Please note that all values here are machine-learned estimates of the indicated method's results, not actual calculations or measurements. Some random noise has been added.

For W(110) in contact with tungsten carbide-type TaN(10-10) across an interface containing Cr at a dose of 1.1e15 cm^-2 (remark: not checked against measurements), the work of separation (relaxed separated slabs minus the joined interface, per unit area, with the impurity on its preferred side) expected from surrogate r2SCAN is 2.96 J/m2.
Estimated defect binding energy (pair and separate parts all uncharged, positive means bound) for one Na atom in place of a host Si atom as a nearest neighbour of Zn at a site normally held by Ge in SiGe (surrogate HSE06): 1.72 eV.
Within surrogate HSE06, the total cluster binding energy for the dopant-decorated vacancy Bi3V in Ge (Fd-3m) (remark: all defects neutral) comes to about 4.9 eV.
For the impurity-modified work of separation of Al(111) on AlF3(01-12) (rhombohedral trifluoride structure) with an amount of S equivalent to 1/3 ML trapped beneath the film (remark: not checked against measurements), surrogate r2SCAN yields 0.2 J/m².
Q: What is the surrogate r2SCAN relaxed work of separation (impurity left on the energetically preferred surface) for the TiN(001)/Zr-ended ZrB2(0001) (aluminium diboride structure) interface with S at an areal density of 3.8 nm^-2 (remark: not checked against measurements)? A: 0.3 J/m2.
Surrogate r2SCAN | a single B atom replacing Si at an interface site in the Ta/SiGe(110) stack (remark: an idealized interface) | best-site segregation energy | -1.2 eV
The short answer is that the surrogate HSE06 pair binding energy (energy of the isolated neutral defects minus that of the neutral pair) for Re substituting for Ge and substitutional La in adjacent positions in the Ge lattice is 2.1 eV.
